Predictions of a model fitted to DFT for possibly hypothetical materials (not simulated directly).

Formula  Method  Remark  Static relative permittivity
amorphous As29Sb7Ge43La21  ML-r2SCAN  a learned potential made the glass  25.5
amorphous Si82Al13Sr5 oxynitride with 43% N  ML-r2SCAN  a learned potential made the glass  6.92
amorphous P37S32Te31  ML-r2SCAN  a learned potential made the glass  15.6
amorphous ZrO<sub>2</sub>-MgO (molar ratio 82:18)  ML-r2SCAN  a learned potential made the glass  22.4
amorphous ZnO–Al<sub>2</sub>O<sub>3</sub>–ZrO<sub>2</sub>–La<sub>2</sub>O<sub>3</sub> (59.5 mol% ZnO, 20.9 mol% Al<sub>2</sub>O<sub>3</sub>, 13.9 mol% ZrO<sub>2</sub>, 5.7 mol% La<sub>2</sub>O<sub>3</sub>)  ML-r2SCAN  a learned potential made the glass  13.9
amorphous Ta55Y37Ti8 oxide  ML-r2SCAN  a learned potential made the glass  19.6
amorphous ZrO<sub>2</sub>–Ta<sub>2</sub>O<sub>5</sub>–Lu<sub>2</sub>O<sub>3</sub> (71.8 mol% ZrO<sub>2</sub>, 23.1 mol% Ta<sub>2</sub>O<sub>5</sub>, 5.1 mol% Lu<sub>2</sub>O<sub>3</sub>)  ML-r2SCAN  a learned potential made the glass  21.2
amorphous La49Ta27Zr24 oxide  ML-r2SCAN  a learned potential made the glass  23.0
amorphous Ta49Li26Al25 oxide  ML-r2SCAN  a learned potential made the glass  13.7
amorphous In<sub>2</sub>O<sub>3</sub>–SnO<sub>2</sub>–SrO (33.3 mol% In<sub>2</sub>O<sub>3</sub>, 45.3 mol% SnO<sub>2</sub>, 21.3 mol% SrO)  ML-r2SCAN  a learned potential made the glass  15.0
amorphous SiO<sub>2</sub>–P<sub>2</sub>O<sub>5</sub>–Al<sub>2</sub>O<sub>3</sub> (69.3 mol% SiO<sub>2</sub>, 25.5 mol% P<sub>2</sub>O<sub>5</sub>, 5.2 mol% Al<sub>2</sub>O<sub>3</sub>)  ML-r2SCAN  a learned potential made the glass  4.21
amorphous H67Si20N9B4 at 1.956 g/cm³  ML-r2SCAN  a learned potential made the glass  6.32
amorphous HfO<sub>2</sub>–TiO<sub>2</sub>–Al<sub>2</sub>O<sub>3</sub> (46.8 mol% HfO<sub>2</sub>, 36.3 mol% TiO<sub>2</sub>, 17 mol% Al<sub>2</sub>O<sub>3</sub>)  ML-r2SCAN  a learned potential made the glass  18.3
amorphous S<sub>58</sub>Sb<sub>42</sub>  ML-r2SCAN  a learned potential made the glass  19.7
amorphous B52H31N7Si10 at 1.718 g/cm³  ML-r2SCAN  a learned potential made the glass  7.7
amorphous SnO<sub>2</sub>–In<sub>2</sub>O<sub>3</sub>–Al<sub>2</sub>O<sub>3</sub>–ZnO (65.4 mol% SnO<sub>2</sub>, 13.6 mol% In<sub>2</sub>O<sub>3</sub>, 9.9 mol% Al<sub>2</sub>O<sub>3</sub>, 11.1 mol% ZnO)  ML-r2SCAN  a learned potential made the glass  14.2